1. B3 MgTe, Te vacancy migration, ion charge: -2, path: the easiest: ML-HSE06 on a learned potential's paths diffusion energy barrier 1.33 eV
2. chalcopyrite BeGeP2, migration of the Be interstitial, ion charge: 2, path: the easiest: ML-HSE06 on a learned potential's paths diffusion energy barrier 0.56 eV
3. YZn2 (Pnma), Y migration by the vacancy mechanism, path: the easiest: ML-HSE06 on a learned potential's paths diffusion energy barrier 1.18 eV
4. zircon-type YVO4, migration of the Y interstitial, ion charge: 3, path: the easiest: ML-HSE06 on a learned potential's paths diffusion energy barrier 0.83 eV
5. SrBe4Se5 (R3m), Be vacancy migration, ion charge: 2, path: the easiest: ML-HSE06 on a learned potential's paths diffusion energy barrier 1.11 eV
6. SnH2 (Pnma), H migration by the interstitial mechanism, charge: -1, path: the easiest: ML-r²SCAN+rVV10 on a learned potential's paths diffusion energy barrier 0.26 eV
7. BaAl3Se4 (P63/mmc), Ba migration by the vacancy mechanism, path: the easiest: ML-r²SCAN+rVV10 on a learned potential's paths diffusion energy barrier 1.04 eV
8. GeO2 (Pbca), O migration by the vacancy mechanism, charge: -2, path: the easiest: ML-HSE06 on a learned potential's paths diffusion energy barrier 1.28 eV
9. Sc2Te2Se (Fddd), Se vacancy migration, ion charge: -2, path: the easiest: ML-r²SCAN+rVV10 on a learned potential's paths diffusion energy barrier 2.10 eV
10. Ba4Hf3O10 (Cmce), O vacancy migration, ion charge: -2, path: the easiest: ML-HSE06 on a learned potential's paths diffusion energy barrier 0.62 eV
11. Cu2CdSiNiSe3 (Cm), Cu migration by the interstitial mechanism, charge: 1, path: the easiest: ML-r²SCAN on a learned potential's paths diffusion energy barrier 0.19 eV
12. Rh7Al4O4 (C2/m), migration of the O interstitial, path: the easiest: ML-r²SCAN on a learned potential's paths diffusion energy barrier 1.48 eV
13. Ta3PO4 (P-3m1), Ta migration by the vacancy mechanism, charge: 1, path: the easiest: ML-r²SCAN on a learned potential's paths diffusion energy barrier 2.81 eV
14. CdGe4Se5 (R3m), migration of the Se interstitial, path: the easiest: ML-r²SCAN on a learned potential's paths diffusion energy barrier 0.35 eV
15. NbCoSi (F-43m), migration of the Si interstitial, path: the easiest: ML-HSE06 on a learned potential's paths diffusion energy barrier 1.62 eV
16. BaHg2Zn2S5 (P2221), migration of the S interstitial, path: the easiest: ML-HSE06 on a learned potential's paths diffusion energy barrier 0.54 eV